# Surrogate-model predictions for possibly hypothetical materials (not first-principles results)

We ran ML-G0W0 with spin-orbit coupling on Gd4Hf3O12 (R3) and found that its estimated bandgap energy is 6.51 eV.
When F on S's site in AgBiP2S6 (P-1) (in the growth that favours it most) is calculated with ML-r2SCAN+rVV10 with HSE06 band edges (remark: further charges may be stable), the defect formation energy E^f for a mid-gap Fermi level is 0.54 eV.
When a Co₂Si(100)/CrSBr(001) stack is calculated with ML-r2SCAN+rVV10 with HSE06 band edges (remark: this method failed a lab check), the n-SBH is 0.29 eV.
When ordered Mg₀.₅Zn₀.₅Al₇ (#38) is calculated with ML-r2SCAN meta-GGA, the bulk modulus B0 is 85 GPa.